Estimates, from a fitted model

# ML-estimated second-order elastic constant C33 [GPa]; ML-estimated coefficient of thermal conductivity [W/mK]
Tm3Ti2Bi6Cl3O16 110 1.2
Er0.01Sc0.99 104 16
FeCS3 59 3.9
LuAlP2O8 267 4.0
Ba5As3O12F 134 1.7